Machine-learning estimates, not calculations

formula	symmetry	case	theory	remark	result
ordered Hf₀.₅Zr₀.₅O₂	Pc, no. 7	pair made of a Ta dopant on a Zr site and a C dopant on an O site, an ordered alloy	ML-predicted HSE06 hybrid DFT	shallow levels aren't counted	trap depth Ec − Et (5+/3+) 3 eV
rhombohedral perovskite LaAlO₃	-	pair made of a Sb dopant on a La site and a Mg dopant on an Al site	ML-HSE06 hybrid DFT	shallow levels aren't counted	trap depth Ec − Et (-/3-) 0.55 eV
anatase TiO₂	-	pair made of a Sn dopant on a Ti site and a Se dopant on an O site	ML-estimated HSE06 hybrid DFT	shallow levels aren't counted	trap depth Ec − Et (4+/2+) 2.07 eV
Si	-	pair made of Fe at an interstitial site and F on a lattice site	ML-HSE06 hybrid DFT	shallow levels aren't counted	trap depth Ec − Et (0/-) 0.18 eV
bixbyite Y₂O₃	-	pair made of an In dopant on an Y site and a Cd dopant on an Y site	estimated HSE06 hybrid DFT	shallow levels aren't counted	trap depth Ec − Et (+/0) 4.84 eV
beta-Si3N4	P63/m	Ag on Si's site next to Mg on Si's site	ML-HSE06 hybrid DFT	shallow levels aren't counted	trap depth Ec − Et (-/2-) 4.27 eV